# Approximate values from a learned model for materials that may not exist (not simulated directly)

Mn2Co3Ir (R-3m, rhombohedral) / ML-DFT-r2SCAN / real part of the dielectric function at 633 nm: -2.3
ScAu4In (Cmmm, orthorhombic) / ML-DFT-r2SCAN / real part of the dielectric function at 633 nm: 1.6
TiCuSnP (P4/nmm) / ML-DFT-r2SCAN / real part of the dielectric function at 633 nm: 2.9
Zr4RuIr (P21/c, monoclinic) / ML-DFT-r2SCAN / real part of the dielectric function at 633 nm: 2.1
Ca2Au5Mo2 (P-3m1, trigonal) / ML-DFT-r2SCAN / real part of the dielectric function at 633 nm: -3.5
HfNb2Ru5Fe2 (Cmmm, orthorhombic) / ML-DFT-r2SCAN / real part of the dielectric function at 633 nm: 15.7
BSi2 (Pnnm) / ML-DFT-r2SCAN / real part of the dielectric function at 633 nm: 9.7
Ca2Si4AgP3 (P-4m2) / ML-DFT-r2SCAN / real part of the dielectric function at 633 nm: 8.8
Y2MgMn (Pnma, orthorhombic) / ML-DFT-r2SCAN / real part of the dielectric function at 633 nm: -3.3
Al2Fe2Cu6Ni3 (I4/mmm, tetragonal) / ML-DFT-r2SCAN / real part of the dielectric function at 633 nm: -7.9
Sr5AuAg4 (P4/mmm) / ML-DFT-r2SCAN / real part of the dielectric function at 633 nm: -0.9
Pt2AlSn (P21/m, monoclinic) / ML-DFT-r2SCAN / real part of the dielectric function at 633 nm: -5.6
Mg3Pt2CuIn3 (P-62m, hexagonal) / ML-DFT-r2SCAN / real part of the dielectric function at 633 nm: -17.4
LaNi2Al9 (I41/amd) / ML-DFT-r2SCAN / real part of the dielectric function at 633 nm: -11.8
YPdSi3 (I4mm, tetragonal) / ML-DFT-r2SCAN / real part of the dielectric function at 633 nm: 2.5
Ac2La3Se2S3 (P63/mmc, hexagonal) / ML-r2SCAN+rVV10 / real part of the dielectric function at 633 nm: -1.9
Pr2Ir3Al (P63/mmc, hexagonal) / ML-DFT-r2SCAN / real part of the dielectric function at 633 nm: 2.1
SmCu2Si2 (I4/mmm) / ML-DFT-r2SCAN / real part of the dielectric function at 633 nm: 2.2
Pd3Ge4 (R-3m, rhombohedral) / ML-DFT-r2SCAN / real part of the dielectric function at 633 nm: -6.6
ZnIr18W2Au3 (R-3, rhombohedral) / ML-DFT-r2SCAN / real part of the dielectric function at 633 nm: -11.8
MgPtSnAu (Pmmm) / ML-DFT-r2SCAN / real part of the dielectric function at 633 nm: -14.5
Nb2SrV (P21/m) / ML-DFT-r2SCAN / real part of the dielectric function at 633 nm: -0.2
NiIr2Ga3 (P4/mmm, tetragonal) / ML-DFT-r2SCAN / real part of the dielectric function at 633 nm: -0.7
HfRuIrGa (F-43m, cubic) / ML-DFT-r2SCAN / real part of the dielectric function at 633 nm: 13.9